Estimated by a model fitted to DFT

HfZrO4 [Pc], Na substituting for Zr in the first coordination shell of the Mg-on-Hf substitution, an ordered alloy by ML-HSE06 -> charge-neutral pair binding energy 1.47 eV
wurtzite GaN, single Sb atom replacing Ga directly beside the Hf-on-Ga substitution by ML-estimated HSE06 -> pair binding energy at total charge +3 -0.85 eV
rutile TiO2, Zn on Ti's site next to interstitial H by surrogate HSE06 -> binding energy (positive if they attract) (Fermi level at the host's own trapped hole's level) 0.23 eV
α-quartz SiO2, Si on the O sublattice and a single Li interstitial on neighbouring sites by ML-estimated HSE06 -> pair binding energy for a Fermi level at the valence band's top -1.44 eV
monoclinic ZrO2 [P21/c], substitutional Ge on the Zr sublattice next to an extra, interstitial C atom by surrogate HSE06 -> binding energy when E_F lies at the host's own trapped hole's level 0.72 eV
rhombohedral LaAlO3, Li on Al's site next to Sn on Al's site by surrogate HSE06 -> association energy for Li_Al(-2) + Sn_Al(+1) → Li_Al–Sn_Al(-1) 0.39 eV
zincite (ZnO), nearest-neighbour pair of Ga occupying one Zn site and Sn occupying one Zn site by ML-HSE06 -> binding energy for Ga_Zn(+1) + Sn_Zn(+1) → Ga_Zn–Sn_Zn(+2) -0.49 eV
SiGe, ordered as zinc blende (the real alloy is random), substitutional O on the Si site next to the Zn-on-Si substitution by ML-estimated HSE06 -> binding energy (positive if they attract) (O_Si(+1) + Zn_Si(-1) → O_Si–Zn_Si(0)) 1.25 eV
B1 MgO, substitutional Re on the Mg site and the Mn_i defect on neighbouring sites by surrogate HSE06 -> neutral complex dissociation energy 1.24 eV
monoclinic HfO2, N on O's site next to P on Hf's site by surrogate HSE06 -> binding energy with pair and constituents neutral 3.78 eV
α-Al2O3, Nb occupying one Al site immediately neighbouring Zn occupying one Al site by ML-predicted HSE06 -> defect-pair binding energy for Nb_Al(+1) + Zn_Al(-1) → Nb_Al–Zn_Al(0) 0.64 eV
bulk 2H-WS2, 1NN complex of Hf on the W sublattice with the Ni interstitial by surrogate HSE06 -> binding energy with pair and constituents neutral 1.4 eV
wurtzite AlN, first-neighbour pair formed by P occupying one Al site and one Mg atom in place of a host Al atom by ML-HSE06 -> binding energy for Mg_Al(-1) + P_Al(+2) → Mg_Al–P_Al(+1) 1.22 eV
beta-Ga2O3, Sn substituting for Ga next to an extra, interstitial Ga atom by surrogate HSE06 -> reaction energy gain for Sn_Ga(+1) + Ga_i(+1) → Sn_Ga–Ga_i(+2) -0.23 eV
bixbyite Y2O3, complex of Al at an Y site and Sr replacing an Y atom by ML-HSE06 -> binding energy associated with Al_Y(-1) + Sr_Y(-1) → Al_Y–Sr_Y(-2) -0.04 eV
silicon, Pd at a Si site paired with an extra, interstitial Si atom by ML-estimated HSE06 -> binding energy (positive if they attract) (Fermi level at the conduction band's bottom) 2.32 eV